- cubic DyCu2In (space group Fm-3m, no. 225): ML-DFT-r2SCAN resistivity at 300 K 17 μΩ cm
- ordered HfMn<sub>2</sub>Al<sub>0.75</sub>Ga<sub>0.25</sub> (space group Cm, #8), (010)-oriented surface: ML-DFT-r2SCAN work function 4.1 eV
- cubic C(111) covered by orthorhombic BeSiN<sub>2</sub>(010), fit 2: ML-r2SCAN+rVV10 (remark: this method failed a lab check) work of separation 4.5 J/m²
- CdSr<sub>2</sub>O<sub>3</sub> (space group Cc, #9): ML-r2SCAN+rVV10, averaged at 300 K mean hole mass 2.7 mₑ
- amorphous Sn77Si14Ge6Zn3 oxide: ML-r2SCAN+rVV10 (remark: a learned potential made the glass) Young's modulus 110 GPa
- Al2O3 (space group R-3c), Cr on Al's site: ML-PBE0 (remark: further charges may be stable) transition level above valence band (+1/0) 1.6 eV
- amorphous Fe68Ti15Ni17: ML-DFT-r2SCAN (remark: a learned potential made the glass) formation energy 0.0 eV/atom
- Hf<sub>5</sub>Si<sub>3</sub>/Si(100) metal-semiconductor junction, with Sc segregated at the interface: ML-DFT-r2SCAN interface energy 0.6 J/m²
- Cu<sub>2</sub>Nb<sub>3</sub>O<sub>10</sub> (space group Pbcn, #60), neutral niobium vacancy defect, in the niobium-rich limit: ML-DFT-r2SCAN defect formation energy 12.7 eV
- Ga<sub>0.6875</sub>In<sub>0.3125</sub>As/Ga<sub>0.75</sub>In<sub>0.25</sub>P heterojunction, (001) orientation, at the in-plane lattice constant of GaAs<sub>0.4375</sub>P<sub>0.5625</sub>: ML-HSE06 + SOC (remark: this method failed a lab check) electron barrier from the first layer into the second 0.5 eV
- BaSr2Sc6Zr6Sb6Se3 (space group Immm): ML-DFT-r2SCAN energy of formation -1.1 eV per atom
- Pr<sub>2</sub>Al<sub>5</sub>WS<sub>2</sub>O<sub>10</sub> (space group P2<sub>1</sub>/c, #14), oxygen vacancy migration, ion charge: -2, path: the easiest: ML-HSE06 on a learned potential's paths migration barrier 1.0 eV
- CoZr on amorphous HfSiO4: ML-DFT-r2SCAN (remark: a learned potential made the glass; this method failed a lab check) effective work function 3.9 eV
- Si<sub>16</sub>As<sub>10</sub>Sb<sub>9</sub>Se<sub>65</sub> glass: ML-r2SCAN+D3 (remark: a learned potential made the glass) estimated gap without tail states 1.9 eV
- single-layer MoSSe (Se side down) supported on Pb(110): ML-r2SCAN+rVV10 unrelaxed work of separation 0.4 J/m²
- YGePPbSe<sub>5</sub> (space group Pmn2<sub>1</sub>, #31): ML-DFT-r2SCAN electronic permittivity by r2SCAN 9
- non-crystalline In<sub>36</sub>Cu<sub>32</sub>Ti<sub>32</sub>: ML-r2SCAN with HSE06's shift (remark: a learned potential made the glass; this method failed a lab check) estimated Tauc gap 2.2 eV
- AlLa/a-SiO<sub>2</sub> interface: ML-DFT-r2SCAN (remark: a learned potential made the glass) unrelaxed work of separation 2.1 J/m²
- RhCuZn<sub>2</sub> (space group Cmme, #67), (110)-oriented surface: an ML model of the study of adsorption in HSE06+D4 (starting from r2SCAN's structures) adsorption energy of N by HSE06+D4 1.0 eV
- Cs<sub>2</sub>Hf<sub>11</sub>Al<sub>3</sub>Cr<sub>2</sub>As (space group P-3m1, #164): ML-DFT-r2SCAN energy of formation -0.2 eV per atom
- K<sub>3</sub>PtH<sub>5</sub> (space group P4/mbm, #127), (201)-oriented surface: ML-DFT-r2SCAN surface energy 0.3 J/m²
- single-layer MoS<sub>2</sub> supported on Ti(11-20): ML-r2SCAN+rVV10 with HSE06 band edges (remark: this method failed a lab check) electron barrier 1.1 eV
- HgTc<sub>3</sub>O<sub>6</sub> (space group Cmmm, #65): ML-DFT-r2SCAN estimated band gap 0.0 eV
- bilayer FeI2: ML-r2SCAN+rVV10 (remark: this method failed a lab check) work of separation 0.22 J/m²
- monolayer ZrSe2 on TiC(100): ML-r2SCAN+rVV10 unrelaxed work of separation 0.5 J/m²
- Si13H4F5N (space group P-1): ML-r2SCAN+rVV10 hole mass 0.9 m_e
- ZnAl<sub>2</sub>O<sub>4</sub> (space group Fd-3m, #227), silicon substitutional on aluminum: ML-r2SCAN with HSE06 band edges (remark: further charges may be stable) transition level above valence band (+1/0) 6.0 eV
- Fe<sub>3</sub>Mo/a-Al<sub>2</sub>O<sub>3</sub> interface, with 4.5 O/nm² at the interface: ML-DFT-r2SCAN (remark: a learned potential made the glass) unrelaxed work of separation 2.1 J/m²
- Zn<sub>0.4375</sub>Cd<sub>0.5</sub>Mg<sub>0.0625</sub>S<sub>0.125</sub>Te<sub>0.875</sub>/GaSb<sub>0.9375</sub>As<sub>0.0625</sub> heterojunction, (110) orientation, at the in-plane lattice constant of GaSb: ML-HSE06 + SOC (remark: this method failed a lab check) electron barrier from the first layer into the second -0.3 eV
- Sc<sub>10</sub>N<sub>3</sub>O<sub>8</sub> (space group P-1, #2): ML-DFT-r2SCAN bulk modulus 193 GPa
- AuGaF<sub>8</sub> (space group P-1, #2): ML-r2SCAN+rVV10 hole mass 11 m_e
- R-3m NiBr2(0001) on P42/m La2Pd2O5(100): ML-r2SCAN+rVV10 with HSE06 band edges valence offset (film less substrate) -1.2 eV